Surrogate-model predictions for materials that may not exist.

Within ML-r2SCAN meta-GGA, BaK2S4Sn [I4mm] is found to have a r2SCAN gap without the coupling of 2.95 eV.